Within ML-DFT-r2SCAN, O7Rb2Se2 (Pnma) is found to have a K/μ of 2.06. Within ML-DFT-r2SCAN, NiN3Si4 (Pm) is found to have a K/μ of 1.62.